Values estimated by a neural network for possibly hypothetical materials (not simulated directly)

BiF3 [R-3c, No. 167], (01-15) surface, from the bulk band edges | ML-HSE06 hybrid DFT | ionization energy 8.06 eV
amorphous Ge18.2B12.4Hf5.8O57.2N6.4 | ML-r2SCAN with HSE06's shift (remark: a learned potential made the glass; this method failed a lab check) | predicted Tauc gap 4.73 eV